These calculated values have been blurred a little, so none is exact

{"formula": "monoclinic HfO2", "sg": "P21/c", "case": "nearest-neighbor Cu_i–In_Hf pair", "xc": "approximate HSE06", "(+/0) level's depth below the conduction band minimum [eV]": 2.87}